Estimates, from a fitted model

# ML-estimated band gap [eV]; ML-estimated melting point [K]
Ba5H2Br8: 5.86, 1067
ReSSe0.8Te0.2: 1.21, 1625
Fe3LaN4: 0.40, 1684
B3Cs3N4: 3.51, 1098
Pt0.64Pd0.36S: 0.90, 1424
Sr0.94Ba0.06Cl2: 7.45, 1110
In0.9Lu0.1HO2: 3.98, 1423
Ti0.86Gd0.14O2 (I41/amd, No. 141): 3.26, 1896
Cl17Er3Hg2PdTl2: 2.59, 717
In2Fe0.2Cd0.8O4: 2.54, 1902
CdCs2S6Ti2: 1.73, 1177
Lu0.57Nd0.43VO4: 3.57, 1994
Ge2InLiSe6: 2.25, 938
BaTeSe3: 1.43, 976
Eu2Zn0.6Ca0.4Ge2S6O: 2.33, 1328
LaNdO3: 5.06, 2478
Cs3Bi1.8Sb0.2Br9: 2.56, 960
BrCl3CuO2: 1.68, 337
Cs2Cu4Gd4S9: 2.00, 1479
Ge0.61Sn0.39O2 (P42/mnm, No. 136): 4.05, 1728
K3O8P: 4.81, 817
BrCsI2Pd: 1.38, 738
Cu2ZnSn0.88Si0.12Se4: 1.09, 1137
Al2HgO4: 3.63, 1596